ML estimates

ML-r²SCAN and r²SCAN+rVV10 run on SrPS4 in P-1 finished: static permittivity = 7.7
ML-HSEsol run on ordered Mg0.75Zn0.25Te in P-43m finished: static permittivity = 7.8